Estimates for ideal, clean interfaces

P63/mmc NiSb(0001) on R-3m RbErO2(10-14); ML-predicted r²SCAN+rVV10 (remark: this method failed a lab check: work of separation); interfacial work of separation: 1.39 J/m^2
YPt3(100) [Pm-3m]/Ca2Nb2O7(110) [Fd-3m] interface; ML-predicted r²SCAN+rVV10 (remark: this method failed a lab check: work of separation); interfacial work of separation: 1.07 J/m^2
R-3m PdCoO2(01-12) on R32 Ni3S2(10-11); ML-predicted r²SCAN+rVV10; interfacial work of separation: 1.26 J/m^2
NiSb2(101) [Pnnm]/CaCl2(010) [Pnnm] interface; ML-predicted r²SCAN+rVV10 (remark: this method failed a lab check: work of separation); interfacial work of separation: 0.33 J/m^2